Within ML-r2SCAN+rVV10, PtSb(101̄1) deposited on InN(112̄0) (remark: this method failed a lab check) is found to have a work of separation of 1.90 J/m².

Within ML-r2SCAN+U, monoclinic FeInBr₅ [C2/c] is found to have an estimated energy gap of 2.35 eV.

Within ML-r2SCAN meta-GGA, a film of PtTe₂ on AlGaN₂(0001) is found to have an interfacial energy σ of 1.43 J/m².

a film of MgGa₂ on Ge(110) was studied in ML-r2SCAN meta-GGA, where its interfacial energy σ equals 0.57 J/m².

Within an ML model of a dielectric-dependent hybrid + SOC, the junction between β-Al₁.₂₅In₀.₂₅Ga₀.₅O₃ and β-(Al₀.₃₇₅Ga₀.₆₂₅)₂O₃ on a (2̄01) β-Al₀.₅Ga₁.₅O₃ substrate (remark: this method failed a lab check) is found to have a conduction band step from β-Al₁.₂₅In₀.₂₅Ga₀.₅O₃ to β-Al₀.₇₅Ga₁.₂₅O₃ of -0.18 eV.

Within ML-r2SCAN meta-GGA, Sc2GaAu4Si [R-3m] is found to have an ωp of 4.48 eV.

the Li₂ZrF₆(101̄0)/AgInS₂(103) heterojunction was studied in ML-r2SCAN+rVV10 with HSE06 band edges, where its valence band step from AgInS₂ to Li₂ZrF₆ equals -4.85 eV.

Within ML-r2SCAN+rVV10, 1L PdS₂ contacted by CuZn(110) is found to have an ideal work of separation (unrelaxed) of 1.00 J/m².

N substituting for Se in orthorhombic Au₂(SeO₃)₂(SeO₄) [Cmc2₁] was studied in an ML model of the study of a defect (r2SCAN+rVV10, against HSE06's band edges) (remark: further charges may be stable), where its defect formation enthalpy at mid-gap EF under the growth conditions most favourable to the defect equals 3.18 eV.

tetragonal Ba₄YNiNb₂O₁₂ [P4/mmm] was studied in ML-HSE06 hybrid DFT, where its ε∞ equals 4.90.

Within ML-r2SCAN+rVV10 with HSE06 band edges, the ScPtSb(110)/Be₂C(111) heterojunction is found to have a valence band step from Be₂C to ScPtSb of 0.79 eV.

Within ML-r2SCAN meta-GGA, the (011̄2) facet of rhombohedral SrMg₂Ag₂Sn₂ [R3̄m] is found to have an E_vac − EF of 3.19 eV.

Within ML-r2SCAN meta-GGA, amorphous 74.7SnO₂-9.9In₂O₃-13.2BaO-2.2ZnO (mol%) (remark: a learned potential made the glass) is found to have a low-frequency dielectric constant of 14.4.

Within an ML model of a dielectric-dependent hybrid + SOC, the junction between β-Ga₂O₃ and β-(Al₀.₁₂₅Ga₀.₈₇₅)₂O₃ on a (001) β-Al₁.₂₅In₀.₂₅Ga₀.₅O₃ substrate (remark: this method failed a lab check) is found to have a valence band step from β-Al₀.₂₅Ga₁.₇₅O₃ to β-Ga₂O₃ of 0.00 eV.

Within ML-HSE06 + SOC, the junction between In₀.₀₆₂₅Al₀.₉₃₇₅As₀.₆₈₇₅P₀.₃₁₂₅ and Al₀.₂₅Ga₀.₇₅As₀.₃₇₅P₀.₆₂₅ on a (001) GaAs substrate (remark: this method failed a lab check) is found to have a conduction band step from In₀.₀₆₂₅Al₀.₉₃₇₅As₀.₆₈₇₅P₀.₃₁₂₅ to Al₀.₂₅Ga₀.₇₅As₀.₃₇₅P₀.₆₂₅ of 0.14 eV.

Within ML-r2SCAN+rVV10, 2L-CoTeS₃ (remark: this method failed a lab check) is found to have a work of separation of 0.452 J/m².

rhombohedral GeZnS₂ [R3̄m] was studied in ML-r2SCAN meta-GGA, where its CBM effective mass equals 0.268 m_e.

Within ML-r2SCAN with HSE06's shift, amorphous As₂₅Te₅₁Se₂₄ (remark: a learned potential made the glass; this method failed a lab check) is found to have an estimated Tauc band gap of 0.80 eV.

amorphous Sn29Ge11Se42Te18 was studied in ML-r2SCAN+rVV10 (remark: a learned potential made the glass), where its Young's modulus equals 22.6 GPa.

The (0001) facet of hexagonal Ag₂Ta₂(P₂O₇)₃ [P6₃/m] was studied in ML-r2SCAN meta-GGA, where its specific surface energy equals 0.44 J/m².

Within ML-r2SCAN+rVV10, 2L-NiHCl (remark: this method failed a lab check) is found to have a work of separation of 0.248 J/m².

Within ML-r2SCAN with HSE06 band edges, Fe substituting for Cu in monoclinic Cu₃PSe₂S₂ [Pc] (remark: further charges may be stable) is found to have an E(0/-) - E_VBM of 1.56 eV.

Within ML-r2SCAN+rVV10, the interface between AgMg(110) and VN(110) (remark: this method failed a lab check) is found to have a work of separation of 2.32 J/m².

Within ML-r2SCAN meta-GGA, a pair of Al_Rh and Rh_Al antisite defects in tetragonal ZrRhAl₅ [P4/mmm] (charge: 0) is found to have a swap energy ΔE_swap for two nearby atoms of 2.16 eV.

triclinic ScIn₅GeTe₄S₆ [P1] was studied in ML-HSE06, on the structure from r2SCAN+rVV10, where its high-frequency dielectric constant (HSE06) equals 6.98.

monoclinic RbFeSe₂ [C2/c] was studied in ML-r2SCAN and HSE06, where its static relative permittivity equals 8.2.

tetragonal AgBiWO₄(SO₄) [I4̄] was studied in ML-HSE06 hybrid DFT, where its estimated energy gap equals 4.13 eV.

The (101̄) facet of monoclinic Sr₂CuSn₃ [Cm] was studied in ML-r2SCAN meta-GGA, where its CO adsorption energy (r2SCAN) equals -0.80 eV.

Within ML-r2SCAN+rVV10, amorphous As₃₅Ge₂₃Si₃₁P₁₁ (remark: a learned potential made the glass) is found to have a mass density ρm of 4.15 g/cm3.

The (001) facet of monoclinic Y₃Zn₂Bi₄ [C2/m] was studied in ML-r2SCAN+rVV10, where its E_vac − EF equals 4.32 eV.

The (120) facet of monoclinic Tl₇LuGa₈O₂₄ [Cm] was studied in ML-r2SCAN meta-GGA, where its specific surface energy equals 0.99 J/m².

Within ML-r2SCAN meta-GGA, the W host with O solute at T = 550 K is found to have a Gibbs energy of GB segregation of -3.16 eV.